Estimated by a model fitted to DFT

At the surrogate r2SCAN+rVV10 level, Pd (001) in contact with Si-terminated RuSi (111) (caesium chloride type) (remark: this method has passed no lab check, and failed one on pairs that react) shows a work of separation W_sep of 4.29 J/m^2. According to surrogate r2SCAN+rVV10, the cubic ScSe (100)/tetragonal Tb2O2Te (103) interface (remark: this method failed a lab check: work of separation) has a work of separation W_sep of 0.92 J/m^2. At the surrogate r2SCAN+rVV10 level, the tetragonal FePd (001)/tetragonal CoPt (101) interface shows a work of separation W_sep of 4.56 J/m^2. At the surrogate r2SCAN+rVV10 level, the rhombohedral ZnPdF6 (0001)/hexagonal MoS2 (0001) interface shows a work of separation W_sep of 0.39 J/m^2. According to surrogate r2SCAN+rVV10, the rutile RuO2 (100)/CsCl-type TlCl (110) interface (remark: this method failed a lab check: work of separation) has a work of separation W_sep of 0.57 J/m^2. At the surrogate r2SCAN+rVV10 level, the CaCu5-type YCo5 (10-10)/orthorhombic Sc2S3 (001) interface (remark: this method failed a lab check: work of separation) shows a work of separation W_sep of 1.96 J/m^2. According to surrogate r2SCAN+rVV10, the tetragonal Sn (110)/orthorhombic Sr2Sn (001) interface (remark: this method failed a lab check: work of separation) has a work of separation W_sep of 1.4 J/m^2. At the surrogate r2SCAN+rVV10 level, Fm-3m Ir2P(100) on P-43m Cu3TaS4(100) (remark: this method failed a lab check: work of separation) shows a work of separation W_sep of 1.56 J/m^2.